Machine-learning estimates, not calculations

With surrogate HSE06, we obtain for the (Sn_{Ge} + W_{Ge}) complex in rutile germania a binding energy for Sn_{Ge}⁰ + W_{Ge}²⁺ -> (Sn_{Ge}–W_{Ge})²⁺ (energy cost of separating the pair) of 0.06 eV.